Estimates, from a fitted model

# ML-estimated band-gap energy [electronvolts]; ML-estimated bulk modulus [GPa]; ML-estimated Debye characteristic temperature [K]; ML-estimated average volume per atom [Å³]
YZn2.97Hg0.03P3 | 0.80 74 364 19.57
Pb0.08Pt0.92F2 | 2.11 90 205 14.15
Cu1.8Bi0.2O | 2.09 90 202 13.81
YTlSe2 | 1.54 42 194 28.5
La0.06Ga1.94O3 | 5.02 180 554 10.52
BiCu2KSe3 | 0.90 30 181 24.4
InO0.15N0.85 | 1.09 130 356 15.30
Ba2ZnTeO6 | 3.66 130 382 13.65